Estimated by a model fitted to DFT

tetragonal PbTiO3(210) covered by SiC(100) (F-43m) by ML-r2SCAN+rVV10 → work of separation 3.78 J/m²
Ta(110) on a CaTiO3(100) (orthorhombic perovskite structure) substrate by ML-r2SCAN+rVV10 (remark: this method failed a lab check: a work of adhesion's change between two substrates) → work of separation 2.12 J/m²
Ag(111) covered by ZrMo2(100) by ML-r2SCAN+rVV10 → work of separation 2.76 J/m²
Pm-3m NiAl(110) on Pnma SrY2O4(001) by ML-r2SCAN+rVV10 (remark: this method failed a lab check: work of separation) → work of separation 1.31 J/m²
ScRh3(100) covered by CuTe(001) by ML-r2SCAN+rVV10 → work of separation 2.22 J/m²
LaRh(010) covered by LaS(100) by ML-r2SCAN+rVV10 → work of separation 1.48 J/m²
Fm-3m PtIn2(111) on Pnnm PtO2(100) by ML-r2SCAN+rVV10 (remark: this method failed a lab check: work of separation) → work of separation 2.36 J/m²
Ca3GeO(110) covered by ScPO4(100) by ML-r2SCAN+rVV10 → work of separation 1.47 J/m²
CaWO4(001) covered by Cu3TaS4(100) by ML-r2SCAN+rVV10 → work of separation 0.78 J/m²
Bi12SiO20(100) covered by Al(100) by ML-r2SCAN+rVV10 (remark: this method failed a lab check: work of separation) → work of separation 1.79 J/m²
ZnGa2Te4(001) covered by MgSiAs2(101) by ML-r2SCAN+rVV10 → work of separation 1.06 J/m²
SrPd5(0001) covered by Zr(10-10) by ML-r2SCAN+rVV10 → work of separation 5.01 J/m²
Ac2O3(0001) covered by Au(100) by ML-r2SCAN+rVV10 (remark: this method failed a lab check: work of separation) → work of separation 1.42 J/m²
Mg3Sb2(0001) covered by Bi(0001) by ML-r2SCAN+rVV10 (remark: this method failed a lab check: work of separation) → work of separation 0.58 J/m²
ScCl3(0001) covered by Cu2ZnGeSe4(101) by ML-r2SCAN+rVV10 → work of separation 0.15 J/m²
P-6m2 TaN(11-20) on Fm-3m TiN(100) by ML-r2SCAN+rVV10 → work of separation 3.39 J/m²
Fm-3m Rb2PtCl6(100) on P-421m BaS3(001) by ML-r2SCAN+rVV10 → work of separation 0.23 J/m²
ZnP2(001) covered by Mo2GaC(0001) by ML-r2SCAN+rVV10 (remark: this method failed a lab check: work of separation) → work of separation 2.78 J/m²
AgBr(110) covered by NdS2(100) by ML-r2SCAN+rVV10 → work of separation 0.84 J/m²
TmTl(100) covered by ThP(100) by ML-r2SCAN+rVV10 → work of separation 1.93 J/m²
Co(0001) on a WO2(100) (tugarinovite structure) substrate by ML-r2SCAN+rVV10 (remark: this method has passed no lab check, and failed one on pairs that react) → work of separation 2.25 J/m²
LaGaO3(110) covered by Rb2Se(111) by ML-r2SCAN+rVV10 → work of separation 0.78 J/m²
Fm-3m Cu(100) on P-6m2 TaN(11-20) by ML-r2SCAN+rVV10 → work of separation 3.1 J/m²
FeP2(010) covered by RbTbSe2(10-11) by ML-r2SCAN+rVV10 → work of separation 0.35 J/m²
Nb2GaC(10-10) covered by VN(100) by ML-r2SCAN+rVV10 → work of separation 1.86 J/m²
Co2FeAl(110) covered by NdCd(110) by ML-r2SCAN+rVV10 → work of separation 3.13 J/m²
I4/mmm BaO2(001) on P4/mmm TlAlF4(001) by ML-r2SCAN+rVV10 → work of separation 0.26 J/m²
Pnma Ni2Ge(001) on I-42d CuGaS2(101) by ML-r2SCAN+rVV10 (remark: this method failed a lab check: work of separation) → work of separation 1.86 J/m²
BaO2(110) covered by Co2AlSi2(0001) by ML-r2SCAN+rVV10 (remark: this method failed a lab check: work of separation) → work of separation 0.81 J/m²
BP(110) covered by Sm(0001) by ML-r2SCAN+rVV10 (remark: this method failed a lab check: work of separation) → work of separation 2.87 J/m²
Ga(010) on Ta-ended Ta2N(10−11) (ε-Fe2N structure) by ML-r2SCAN+rVV10 (remark: this method has passed no lab check, and failed one on pairs that react) → work of separation 3.83 J/m²
BaZrN2(001) covered by TaMoN(001) by ML-r2SCAN+rVV10 (remark: this method failed a lab check: work of separation) → work of separation 0.79 J/m²